Estimated by a model fitted to DFT

{"formula": "baddeleyite (ZrO2)", "case": "complex of S substituting for O and interstitial Cu", "xc": "ML-predicted HSE06", "stabilization energy of the pair in S_O(0) + Cu_i(+2) → S_O–Cu_i(+2) [eV]": 0.46}
{"formula": "HfO2", "sg": "Pca21", "case": "interstitial Cr immediately neighbouring C occupying one Hf site", "xc": "estimated HSE06", "binding energy of the pair in charge state -4 [eV]": 2.85}
{"formula": "zinc-blende GaAs", "case": "Sc_Ga-V_As pair", "xc": "ML-estimated HSE06", "remark": "shallow levels aren't counted", "transition level above valence band (+1/-1) [eV]": 0.72}
{"formula": "Si", "sg": "Fd-3m", "case": "vacancy-mediated lanthanum diffusion, diamond-cubic, on Si's site, paired with a vacancy of Si, charge 0", "xc": "ML-predicted r2SCAN", "migration barrier [eV]": 2.68}
{"formula": "2H-WSe2", "case": "nearest-neighbor pair of Hf on the W site and Cd in place of one W atom", "xc": "ML-estimated HSE06", "binding energy of the -2 complex [eV]": 0.25}
{"formula": "YOF", "case": "interstitial Na, q = +1, rhombohedral", "xc": "surrogate r2SCAN", "diffusion barrier [eV]": 1.62}
{"formula": "4H-SiC", "sg": "P63mc", "case": "Pt_Si substitution next to interstitial chromium", "xc": "ML-estimated HSE06", "remark": "shallow levels aren't counted", "transition level for 0/-1 relative to the VBM [eV]": 2.22}
{"formula": "litharge-type SnO", "case": "Mg on Sn's site next to Sr on Sn's site", "xc": "ML-HSE06", "binding energy with the Fermi level at the conduction band's bottom [eV]": 0.04}